SrGeO3/LaAlO3 on Na0.5Ag0.5Ta0.5Nb0.5O3(001)
functional: an ML model of a dielectric-dependent hybrid with spin–orbit coupling
remark: this method failed a lab check
conduction band offset Ec(LaAlO3) − Ec(SrGeO3): 3.19 eV

K0.5Ag0.5TaO3/AgNb0.75Sb0.25O3 heterojunction grown on LaAlO3(001)
functional: an ML model of a dielectric-dependent hybrid with spin–orbit coupling
remark: this method failed a lab check
conduction band offset Ec(AgNb0.75Sb0.25O3) − Ec(K0.5Ag0.5TaO3): -0.60 eV

β-(Al0.625Ga0.375)2O3/β-Al0.25In0.25Ga1.5O3 heterojunction grown on β-Al0.25In0.25Ga1.5O3(−201)
functional: an ML model of a dielectric-dependent hybrid with spin–orbit coupling
remark: this method failed a lab check
conduction band offset Ec(β-Al0.25In0.25Ga1.5O3) − Ec(β-Al1.25Ga0.75O3): -0.87 eV

SrZrO3/NaSbO3 on PbSnO3(001)
functional: an ML model of a dielectric-dependent hybrid with spin–orbit coupling
remark: this method failed a lab check
conduction band offset Ec(NaSbO3) − Ec(SrZrO3): -3.34 eV

NaSbO3/PbZr0.75Hf0.25O3 on BaTiO3(001)
functional: an ML model of a dielectric-dependent hybrid with spin–orbit coupling
remark: this method failed a lab check
conduction band offset Ec(PbZr0.75Hf0.25O3) − Ec(NaSbO3): 1.72 eV

LaYO3/PbHfO3 heterojunction grown on SrSnO3(001)
functional: an ML model of a dielectric-dependent hybrid with spin–orbit coupling
remark: this method failed a lab check
conduction band offset Ec(PbHfO3) − Ec(LaYO3): -2.80 eV

KSbO3/Ba0.5Pb0.5Hf0.75Ti0.25O3 on Ba0.5Sr0.5HfO3(001)
functional: an ML model of a dielectric-dependent hybrid with spin–orbit coupling
remark: this method failed a lab check
conduction band offset Ec(Ba0.5Pb0.5Hf0.75Ti0.25O3) − Ec(KSbO3): 3.16 eV

SrSn0.75Ge0.25O3/La0.5Y0.5Sc0.75In0.25O3 heterojunction grown on Sr0.5Pb0.5TiO3(001)
functional: an ML model of a dielectric-dependent hybrid with spin–orbit coupling
remark: this method failed a lab check
conduction band offset Ec(La0.5Y0.5Sc0.75In0.25O3) − Ec(SrSn0.75Ge0.25O3): 3.06 eV